Surrogate-model predictions

[estimated r2SCAN+rVV10] I41/amd Sn(110) on Fm-3m Au(100): work of separation = 2 J/m²
[estimated r2SCAN+rVV10] hexagonal Tm(10-10) grown on TaN(10-11) [P-62m]: work of separation = 3.8 J/m²
[estimated r2SCAN+rVV10] cubic PrHg(100) grown on tetragonal ZnAl₂Te₄(100) (remark: this method failed a lab check: work of separation): work of separation = 1.7 J/m²
[estimated r2SCAN+rVV10] R-3m RbDyS2(10-11) on R-3m RbSmSe2(10-14): work of separation = 0.4 J/m²
[estimated r2SCAN+rVV10] P-3m1 MgI2(0001) on Fm-3m Rb2PtCl6(111): work of separation = 0.2 J/m²
[estimated r2SCAN+rVV10] Mo(110) on Y-ended YB2(11−21) (aluminium diboride structure) (remark: this method has passed no lab check, and failed one on pairs that react): work of separation = 2.4 J/m²
[estimated r2SCAN+rVV10] orthorhombic PbO(100) grown on rhombohedral MgPSe₃(0001): work of separation = 0.2 J/m²
[estimated r2SCAN+rVV10] Pm-3m TbHg(100) on Fm-3m TiC(100): work of separation = 2.6 J/m²